Estimates, from a fitted model

For each compound: ML-estimated longitudinal velocity [km/s]; ML-estimated total thermal conductivity [W/(m K)]; ML-estimated shear modulus [GPa]; ML-estimated bulk modulus B [gigapascals]; ML-estimated highest phonon frequency [cm⁻¹]
YbZnTa2O8 = 5.6, 2.9, 71, 173, 870
Fe0.05Y0.95N = 7.4, 7.4, 110, 171, 380
Ga2 Ge3 Ni3 O12 [No. 230] = 7.1, 5.3, 80, 184, 850
B1 Ba2 N1 = 3.2, 2.2, 12, 29.1, 850
Hg0.95Si0.05 = 1.9, 13, 7.0, 33.6, 180
LuNi0.98Co0.02As [F-43m] = 4.6, 2.8, 66, 122, 220
Co3NiF6 = 5.6, 3.7, 37, 107, 520
Fe3 Tl1 = 4.0, 10, 39, 100, 250
Zr1.12Ir0.98P0.009Si0.891 = 5.7, 8, 110, 208, 410
Ga1 Ge1 Se3 = 3.3, 1.9, 19, 40.4, 340
Li₀.₁₃Ag₀.₈₇InTe₂ = 3.0, 1.0, 14, 33.3, 250
Ba3Lu2As4S16 = 3.6, 1.0, 16, 31.0, 450
Ca2.99Cd0.01Fe1.6Al0.4Si3O12 = 8, 5.0, 78, 151, 980
Ba₀.₉₂Ni₄Sb₁₀.₅₆Ge₁.₄₄ = 4.2, 10, 43, 79, 240
Pd3YbVO = 4.7, 1.9, 57, 153, 380
As3 Cd1 Cu5 = 4.0, 14, 26, 89, 230
Al1 Ti3 Zr2 = 5.6, 10, 41, 103, 310
Cu₂Ga₀.₂Ge₀.₈Se₃ [No. 44] = 3.7, 1.7, 23, 52, 290
Ba0.42Ni4Sb10Sn2 = 4.2, 12, 42, 79, 220
Ni₀.₇₅Zr₀.₂₅CoSb = 5.2, 10, 67, 142, 280
As4 Cd1 Ge2 Zn1 = 4.5, 4.7, 34, 69, 270
Na₀.₉₆₈Ca₀.₀₇Al₀.₉₃Mg₀.₀₃₂Si₂O₆ = 9, 5.5, 80, 135, 1100
Fe10Si2Ni3C = 6.0, 9, 72, 169, 530
Cu2.9Ag0.1SbS4 = 4.7, 2.5, 26, 71, 340
Ge1 Zn1 [No. 61] = 4.3, 15, 38, 67, 240
As1 Lu1 Pt1 [No. 216] = 4.1, 2.8, 55, 143, 190
TaCaP [Pnma] = 4.9, 10, 57, 94, 370
Sr₀.₉₉Bi₀.₀₁Co₁.₉₁As₂ = 4.3, 12, 38, 64, 270
Sb₄H₁₀C₉Au = 2.8, 3.0, 7.0, 13.0, 3000
Ca₄.₂₃Ni₉.₇₇As₇ = 5.0, 16, 46, 98, 270
EuCo₀.₂Ni₁.₈As₂ = 4.0, 11, 38, 67, 260
Al2 Mn3 Si3 = 7.3, 4.7, 90, 133, 470